Approximate values from a learned model for real and hypothetical materials

a-P11Zr89 was studied in ML-r²SCAN (remark: a learned potential made the glass; the modulus is about 15% above a fully relaxed glass's), where its Young's modulus of elasticity equals 83 GPa.
amorphous Si19Se53Te28 was studied in ML-r2SCAN+rVV10 (remark: a learned potential made the glass), where its Young's modulus of elasticity equals 13.8 GPa.
Within ML-r2SCAN+rVV10, melt-quenched amorphous As53Ga23Si24 (remark: a learned potential made the glass) is found to have a Young's modulus of elasticity of 62 GPa.
melt-quenched amorphous SiBOxNy (Si:B = 62:38, O:N = 54:46) was studied in ML-r2SCAN+rVV10 (remark: a learned potential made the glass), where its Young's modulus of elasticity equals 113 GPa.
melt-quenched amorphous Hf0.55Y0.22Si0.14W0.09O1.98 was studied in ML-r2SCAN+rVV10 (remark: a learned potential made the glass), where its Young's modulus of elasticity equals 111 GPa.
Within ML-r2SCAN+rVV10, melt-quenched amorphous Sb32Se51Si17 (remark: a learned potential made the glass) is found to have a Young's modulus of elasticity of 17.9 GPa.
melt-quenched amorphous In0.39Sn0.22Zn0.21Lu0.18O1.505 was studied in ML-r2SCAN+rVV10 (remark: a learned potential made the glass), where its Young's modulus of elasticity equals 111 GPa.
melt-quenched amorphous Sn0.46Ge0.34Bi0.1Zn0.1O1.85 was studied in ML-r2SCAN+rVV10 (remark: a learned potential made the glass), where its Young's modulus of elasticity equals 92 GPa.